| formula | space group | theory | electron effective mass m* [m0] |
|---|---|---|---|
| Sr2YSbN4 | Pmn21 | ML-r²SCAN | 0.3 |
| monoclinic Mn6Zn9Ni3Sn3O28 | P2_1/c | ML-r2SCAN+U | 2.8 |
| orthorhombic KNa4Cl5 | Immm | ML-r2SCAN+rVV10 | 0.4 |
| cubic Rb2InBr3 | P-43m | ML-r2SCAN+rVV10 | 0.8 |
| CaAl2Cl8 | I41/acd | ML-r2SCAN+rVV10 | 0.5 |
| triclinic C8H19ClGaO | P-1 | ML-r2SCAN+rVV10 | 1.6 |
| monoclinic Tl2YCeS4 | P2/m | ML-r2SCAN+rVV10 | 3 |
| triclinic C13H13BrO3S | P-1 | ML-r2SCAN+rVV10 | 7 |
| monoclinic YTaF8 | P2/c | ML-r²SCAN | 12 |
| orthorhombic CeB2O4F | Pbca | ML-r²SCAN | 48 |
| RbZr3Be3PdF21 | Pnma | ML-r²SCAN | 48 |
| tetragonal LaBiOS2 | - | ML-r²SCAN | 0.21 |